Surrogate-model predictions

Q: What does surrogate DFT-HSE06 give for the complex formed by a copper interstitial and a potassium interstitial (Cu(i)–K(i)) in monoclinic HfO2?
A: The E_bind (Cu(i)^• + K(i)^• ⇌ (Cu(i)-K(i))^••, energy cost of separating the pair) is -0.02 eV.

Q: What does ML-DFT-r2SCAN give for germanium interstitial migration in tetragonal HfSiO4 (I41/amd, no. 141) (zircon-type, doubly positive)?
A: The migration barrier is 0.74 eV.